# Machine-learning estimates for known or invented materials

[ML-r2SCAN+rVV10] Cd2MgS3 (C222_1): shear modulus = 17.4 GPa